Rough figures, taken from calculations and perturbed at random

## 4H-SiC, phosphorus at a carbon site next to sulfur in place of one carbon atom
approximate HSE06 results
binding energy of the 0 complex: -0.08 eV

## h-BN, O-on-N substitution and C on the B sublattice on neighbouring sites
approximate HSE06 results
binding energy associated with C_B(0) + O_N(0) → C_B–O_N(0): 1.22 eV

## Ga2O3 (C2/m), +2 state of the interstitial Mo atom, β-phase, unpaired electrons: 2
approximate HSE06 results
remark: In r2SCAN a form with the displaced host atom further from the guest, or the host further rearranged, lies up to 0.3 eV below the lowest compact form
migration barrier (along [0 1 0]): 1.07 eV

## monoclinic HfO2, F on the O sublattice and Y occupying one Hf site on neighbouring sites
approximate HSE06 results
energy released by the reaction F_O(+1) + Y_Hf(0) → F_O–Y_Hf(+1): 0.47 eV